Surrogate-model predictions

The Mn_Hf substitutional defect next to the Se-on-O substitution in monoclinic HfO2 (P21/c) was studied in estimated HSE06, where its E_B (neutral) equals 1.48 eV.